Ca2O(CN2) (P-4m2)
functional: ML-r2SCAN+rVV10
predicted Eg (direct): 4.18 eV

SrTi₂B₂O₈ (Pnma, #62)
functional: ML-r2SCAN meta-GGA
density of states effective mass of holes: 9.9 mₑ

Ir₂ZrGa (P4/mmm, #123)
functional: ML-r2SCAN meta-GGA
bare conduction-electron plasma energy Ep: 6.13 eV

cubic argon (100)/cubic LaPd₃ (100) interface, fit 3
functional: ML-r2SCAN+rVV10
minimum atom–atom distance between film and substrate: 3.26 Å

LaTcRhPd (F-43m, #216)
functional: ML-r2SCAN meta-GGA
volume-normalized absorption cross section of a small nanosphere in water (400–700 nm): 14.2 μm²/μm³

Ag₃Y₂PuO₉ (P-3m1, #164)
functional: ML-r2SCAN shifted to the HSE06 gap
refractive index at 589 nm (E ⊥ c): 2.82

scandium trialuminide (111)/tin dioxide (100) interface
functional: ML-r2SCAN+rVV10
remark: this method failed a lab check
work of adhesion (lesser of the work of separation and twice the metal surface energy): 2.34 J m-2

RbZnAsS₃ (P2₁/c, #14)
functional: ML-r2SCAN+rVV10 shifted to the HSE06 gap
ideal PCE at 0.5 μm absorber thickness (direct transitions only): 1.5 %

Ca2P6O17 (P21/c)
functional: ML-HSE06 hybrid DFT
predicted band gap including spin-orbit coupling: 7.56 eV

AcScCd₂Sb₂O₁₀ (P-1, #2)
functional: ML-r2SCAN meta-GGA
predicted Eg (direct): 2.66 eV

W₅C₆ (P6₃/mcm, #193)
functional: ML-r2SCAN meta-GGA
specific heat capacity at constant volume cV (T = 298 K): 0.191 kJ/(kg K)

Nb₂RhPtGe₂ (Pm, #6)
functional: ML-r2SCAN meta-GGA
energy offset between the first and second valence bands: 0.007 eV

Sc₃Cu₄Al₄ (Immm, #71)
functional: ML-r2SCAN meta-GGA
−ε1/ε2 at 633 nm: 0.28

InAl(CO₃)₂ (R-3, #148), T = 300 K
functional: ML-r2SCAN meta-GGA
percentage contribution of tunneling to thermal conductivity: 6.7

Ba₂MgLuO₆ (Fm-3m, #225)
functional: ML-r2SCAN meta-GGA
crystal density: 6.70 g/cm³

Ti₈Ru₁₃Se₇ (R3m, #160)
functional: ML-r2SCAN meta-GGA
abs(P(EF)): 10.1 %

RhAl₃O₆ (R3, #146)
functional: ML-r2SCAN+U
electron density-of-states effective mass: 10.8 mₑ

PuHfS₆ (P-1, #2)
functional: ML-r2SCAN+U+rVV10
net magnetization: 0.241 T

disilicon tritelluride (R-3, #148)
functional: ML-r2SCAN+rVV10 and r2SCAN
valence-band Fröhlich constant: 0.46

Mg₂Zr₅ZnIrPt (R3, #146)
functional: ML-r2SCAN meta-GGA
ε″ (interband, 2 eV): 22.0

La₃Cu₄Hg₂O₆F₆ (Imm2, #44)
functional: ML-r2SCAN meta-GGA
Poisson coefficient: 0.369

Y₆PdMg (R-3, #148)
functional: ML-r2SCAN meta-GGA
lowest free-carrier plasma energy: 1.59 eV

LaGaWO₆ (P-31c, #163), T = 300 K
functional: ML-r2SCAN meta-GGA
median τ of heat-carrying phonons: 5.3 ps

Ca₂PbS₂I₄Cl₆ (P-1, #2)
functional: ML-r2SCAN+SOC
linear spin-splitting coefficient of the conduction band: 0.0000 eV Å

Hf2Sc2Ge2S9 (Pnma)
functional: ML-DD-r2SCANH with spin-orbit coupling
offset of the lowest direct gap above the band gap computed with DD-r²SCANH: 0.017 eV

Fm-3m GeTe(111) on Fm-3m Cs2SnCl6(111)
functional: ML-r2SCAN+rVV10
interfacial dipole shift: 0.22 eV

TlBV₂O₈ (C2/m, #12)
functional: ML-r2SCAN shifted to the HSE06 gap
predicted offset of the absorption onset above the band gap: 0.346 eV

Li₆Zn₃Pb₃SeO₁₄ (I-42m, #121)
functional: ML-r2SCAN shifted to the HSE06 gap
index of refraction along c at a wavelength of 589 nm: 2.15

Ce(001) on YAlO3(010) (orthorhombic perovskite structure)
functional: ML-r2SCAN+rVV10
remark: this method failed a lab check
equilibrium contact angle: 33 deg

Sr₆ScAl(BO₃)₆ (R-3, #148), T = 300 K
functional: ML-r2SCAN meta-GGA
median τ of heat-carrying phonons: 7.4 ps

Rb₂ThPu₃O₁₂ (R-3m, #166)
functional: ML-r2SCAN shifted to the HSE06 gap
n(0): 2.09

Sr2Cu5Al5 (Amm2)
functional: ML-r2SCAN meta-GGA
ε″ (interband, 5 eV): 5.30